# Approximate values from a learned model for known or invented materials (not first-principles results)

When Sc2MoO6 (scandium molybdenum oxide) (No. 150) is calculated with ML-DFT (r2SCAN), the maximum thickness-mode electromechanical coupling coefficient k_t² is 0.19 %. When C2H2BaO4 (P43212) is calculated with ML-r²SCAN+rVV10 and r²SCAN, the maximum thickness-mode electromechanical coupling coefficient k_t² is 0.00 %. When Rb2InGaTe4 (rubidium indium gallium telluride) (No. 121) is calculated with ML-DFT (r2SCAN), the maximum thickness-mode electromechanical coupling coefficient k_t² is 0.20 %. When Li4Zn3P3O12Br (No. 218) is calculated with ML-DFT (r2SCAN), the maximum thickness-mode electromechanical coupling coefficient k_t² is 0.39 %. When PtHgAg2SeS3 (No. 8) is calculated with ML-DFT (r2SCAN), the maximum thickness-mode electromechanical coupling coefficient k_t² is 1.69 %. When SrZn2Ti2O7 (Imm2) is calculated with ML-DFT (r2SCAN), the maximum thickness-mode electromechanical coupling coefficient k_t² is 26.05 %. We ran ML-r²SCAN+U and PBEsol+U on RaMoO3 (radium molybdenum oxide) (No. 20) and found that its maximum thickness-mode electromechanical coupling coefficient k_t² is 0.16 %. We ran ML-DFT (r2SCAN) on Y3NbIn3P3O16 (C2221) and found that its maximum thickness-mode electromechanical coupling coefficient k_t² is 0.20 %. When Sr2Si3O8 (No. 4) is calculated with ML-DFT (r2SCAN), the maximum thickness-mode electromechanical coupling coefficient k_t² is 0.07 %. We ran ML-r²SCAN+rVV10 and r²SCAN on ordered GaAs0.75P0.25 (No. 25) and found that its maximum thickness-mode electromechanical coupling coefficient k_t² is 0.29 %. When GaCu2LaBa2O7 (No. 46) is calculated with ML-r²SCAN and HSE06, the maximum thickness-mode electromechanical coupling coefficient k_t² is 0.99 %. We ran ML-DFT (r2SCAN) on Ga2Ag2SiS6 (No. 9) and found that its maximum thickness-mode electromechanical coupling coefficient k_t² is 1.25 %. We ran ML-r²SCAN+rVV10 and r²SCAN on InLiSeTe (No. 9) and found that its maximum thickness-mode electromechanical coupling coefficient k_t² is 0.58 %. When Th2TaBIrN7 (No. 146) is calculated with ML-DFT (r2SCAN), the maximum thickness-mode electromechanical coupling coefficient k_t² is 3.68 %. We ran ML-DFT (r2SCAN) on BiB2O5H (No. 144) and found that its maximum thickness-mode electromechanical coupling coefficient k_t² is 18.03 %. We ran ML-DFT (r2SCAN) on ZrTaP3O12 (No. 161) and found that its maximum thickness-mode electromechanical coupling coefficient k_t² is 0.13 %.